# Output of a DFT surrogate for real and hypothetical materials (not first-principles results)

With ML-r²SCAN+rVV10, we obtain for C10H8AlN6 (C2/c) a θ_Debye of 287 K.
With ML-DFT (r2SCAN), we obtain for tetragonal Cu2Co2Zr2HfSr (I4/mmm, tetragonal) a R at λ = 650 nm of 50.3 %.
With ML-hybrid DFT (HSE06), we obtain for orthorhombic C10H18AuClCuGa4O4 (C2221, orthorhombic) a bandgap calculated with spin–orbit coupling (SOC) of 3.41 eV.
With ML-r²SCAN+U and HSE06, we obtain for triclinic HfFeO3 (P1, triclinic) a maximum longitudinal piezoelectric strain coefficient of 3.8 pC/N.